Estimated by a model fitted to DFT

crystal & method & work of separation [J m-2] \\
\hline
F-43m HfPdSn(110) on Fm-3m PbSe(110) & surrogate r2SCAN+rVV10 & 2 \\
Mg(0001)/NiGe(001) & surrogate r2SCAN+rVV10 & 2 \\
KYS2(0001)/RbNdSe2(10-14) & surrogate r2SCAN+rVV10 & 0.4 \\
hexagonal Co(0001)/Ta2C(0001) & surrogate r2SCAN+rVV10 & 5.3 \\